ML estimates for known or invented materials (not calculations)

With ML-r2SCAN with HSE06's shift, we obtain for La-Ta-Ti-O glass (cation ratio La:Ta:Ti = 54:25:21) (remark: a learned potential made the glass; this method failed a lab check) a predicted optical gap E_opt from Tauc extrapolation of 4.72 eV.

Calculations on germanium-selenium-sulfur glass (23 at.% Ge, 36 at.% Se and 41 at.% S) with ML-r2SCAN with HSE06's shift (remark: a learned potential made the glass; this method failed a lab check) yield a predicted optical gap E_opt from Tauc extrapolation of 2.04 eV.

With ML-r2SCAN with HSE06's shift, we obtain for In2Te3 glass (remark: a learned potential made the glass; this method failed a lab check) a predicted optical gap E_opt from Tauc extrapolation of 0.90 eV.

With ML-r2SCAN with HSE06's shift, we obtain for Al-Zr-Y-O glass (cation ratio Al:Zr:Y = 66:19:15) (remark: a learned potential made the glass; this method failed a lab check) a predicted optical gap E_opt from Tauc extrapolation of 5.61 eV.

Calculations on germanium-silicon-tellurium glass (28 at.% Ge, 31 at.% Si and 41 at.% Te) with ML-r2SCAN with HSE06's shift (remark: a learned potential made the glass; this method failed a lab check) yield a predicted optical gap E_opt from Tauc extrapolation of 0.69 eV.

Calculations on Si24.7Ca13.3Mg6.2O29.6N26.2 glass with ML-r2SCAN with HSE06's shift (remark: a learned potential made the glass; this method failed a lab check) yield a predicted optical gap E_opt from Tauc extrapolation of 4.87 eV.

Calculations on Si-doped WO3 glass (14 cation % Si) with ML-r2SCAN with HSE06's shift (remark: a learned potential made the glass; this method failed a lab check) yield a predicted optical gap E_opt from Tauc extrapolation of 4.01 eV.

Calculations on amorphous Cu78Zn22 oxide with ML-r2SCAN with HSE06's shift (remark: a learned potential made the glass; this method failed a lab check) yield a predicted optical gap E_opt from Tauc extrapolation of 2.93 eV.

Calculations on Ta-doped HfO2 glass (19 cation % Ta) with ML-r2SCAN with HSE06's shift (remark: a learned potential made the glass; this method failed a lab check) yield a predicted optical gap E_opt from Tauc extrapolation of 5.01 eV.

With ML-r2SCAN with HSE06's shift, we obtain for silver-tellurium-sulfur glass (28 at.% Ag, 27 at.% Te and 45 at.% S) (remark: a learned potential made the glass; this method failed a lab check) a predicted optical gap E_opt from Tauc extrapolation of 0.77 eV.

Calculations on B/Y/Ba-doped SiO2 glass (9 cation % B, 8 cation % Y and 7 cation % Ba) with ML-r2SCAN with HSE06's shift (remark: a learned potential made the glass; this method failed a lab check) yield a predicted optical gap E_opt from Tauc extrapolation of 6.76 eV.

With ML-r2SCAN with HSE06's shift, we obtain for tin-germanium-selenium glass (26 at.% Sn, 30 at.% Ge and 44 at.% Se) (remark: a learned potential made the glass; this method failed a lab check) a predicted optical gap E_opt from Tauc extrapolation of 0.62 eV.

Calculations on gallium-germanium-tellurium glass (2 at.% Ga, 6 at.% Ge and 92 at.% Te) with ML-r2SCAN with HSE06's shift (remark: a learned potential made the glass; this method failed a lab check) yield a predicted optical gap E_opt from Tauc extrapolation of 0.51 eV.

Calculations on aluminum-arsenic-tellurium-sulfur glass (11 at.% Al, 18 at.% As, 50 at.% Te and 21 at.% S) with ML-r2SCAN with HSE06's shift (remark: a learned potential made the glass; this method failed a lab check) yield a predicted optical gap E_opt from Tauc extrapolation of 0.78 eV.

With ML-r2SCAN with HSE06's shift, we obtain for Ta-Ti-Nb-O glass (cation ratio Ta:Ti:Nb = 49:34:17) (remark: a learned potential made the glass; this method failed a lab check) a predicted optical gap E_opt from Tauc extrapolation of 4.25 eV.

Calculations on germanium-silicon-selenium glass (35 at.% Ge, 33 at.% Si and 32 at.% Se) with ML-r2SCAN with HSE06's shift (remark: a learned potential made the glass; this method failed a lab check) yield a predicted optical gap E_opt from Tauc extrapolation of 1.01 eV.

Calculations on Te-Sn-B-O glass (cation ratio Te:Sn:B = 63:31:6) with ML-r2SCAN with HSE06's shift (remark: a learned potential made the glass; this method failed a lab check) yield a predicted optical gap E_opt from Tauc extrapolation of 3.51 eV.

With ML-r2SCAN with HSE06's shift, we obtain for molybdenum-germanium-phosphorus-tellurium glass (34 at.% Mo, 30 at.% Ge, 11 at.% P and 25 at.% Te) (remark: a learned potential made the glass; this method failed a lab check) a predicted optical gap E_opt from Tauc extrapolation of 1.52 eV.

Calculations on tungsten-selenium-sulfur glass (7 at.% W, 36 at.% Se and 57 at.% S) with ML-r2SCAN with HSE06's shift (remark: a learned potential made the glass; this method failed a lab check) yield a predicted optical gap E_opt from Tauc extrapolation of 1.69 eV.

Calculations on Hf-Sr-Nb-Si-O glass (cation ratio Hf:Sr:Nb:Si = 49:25:20:6) with ML-r2SCAN with HSE06's shift (remark: a learned potential made the glass; this method failed a lab check) yield a predicted optical gap E_opt from Tauc extrapolation of 4.68 eV.

Calculations on Si26.2Al9.2Sr1.5O54.3N8.8 glass with ML-r2SCAN with HSE06's shift (remark: a learned potential made the glass; this method failed a lab check) yield a predicted optical gap E_opt from Tauc extrapolation of 6.05 eV.

With ML-r2SCAN with HSE06's shift, we obtain for amorphous Hf54Al33Sc13 oxynitride with 50% N (remark: a learned potential made the glass; this method failed a lab check) a predicted optical gap E_opt from Tauc extrapolation of 3.50 eV.

With ML-r2SCAN with HSE06's shift, we obtain for amorphous Zr52Mo48 oxide (remark: a learned potential made the glass; this method failed a lab check) a predicted optical gap E_opt from Tauc extrapolation of 4.04 eV.

With ML-r2SCAN with HSE06's shift, we obtain for amorphous Si96Al4 oxide (remark: a learned potential made the glass; this method failed a lab check) a predicted optical gap E_opt from Tauc extrapolation of 7.84 eV.

Calculations on amorphous Si58B23Y19 oxynitride with 47% N with ML-r2SCAN with HSE06's shift (remark: a learned potential made the glass; this method failed a lab check) yield a predicted optical gap E_opt from Tauc extrapolation of 4.74 eV.

With ML-r2SCAN with HSE06's shift, we obtain for indium-silicon-tellurium-selenium glass (13 at.% In, 41 at.% Si, 25 at.% Te and 21 at.% Se) (remark: a learned potential made the glass; this method failed a lab check) a predicted optical gap E_opt from Tauc extrapolation of 1.08 eV.

Calculations on W-Pb-O glass (cation ratio W:Pb = 54:46) with ML-r2SCAN with HSE06's shift (remark: a learned potential made the glass; this method failed a lab check) yield a predicted optical gap E_opt from Tauc extrapolation of 3.91 eV.

Calculations on germanium-tellurium-selenium glass (32 at.% Ge, 9 at.% Te and 59 at.% Se) with ML-r2SCAN with HSE06's shift (remark: a learned potential made the glass; this method failed a lab check) yield a predicted optical gap E_opt from Tauc extrapolation of 1.35 eV.

With ML-r2SCAN with HSE06's shift, we obtain for amorphous Al49La29Hf22 oxynitride with 26% N (remark: a learned potential made the glass; this method failed a lab check) a predicted optical gap E_opt from Tauc extrapolation of 4.11 eV.

Calculations on germanium-tellurium-sulfur glass (24 at.% Ge, 20 at.% Te and 56 at.% S) with ML-r2SCAN with HSE06's shift (remark: a learned potential made the glass; this method failed a lab check) yield a predicted optical gap E_opt from Tauc extrapolation of 1.46 eV.

Calculations on amorphous Ta81Y19 oxide with ML-r2SCAN with HSE06's shift (remark: a learned potential made the glass; this method failed a lab check) yield a predicted optical gap E_opt from Tauc extrapolation of 4.74 eV.

Calculations on indium-tellurium-selenium glass (53 at.% In, 33 at.% Te and 14 at.% Se) with ML-r2SCAN with HSE06's shift (remark: a learned potential made the glass; this method failed a lab check) yield a predicted optical gap E_opt from Tauc extrapolation of 0.53 eV.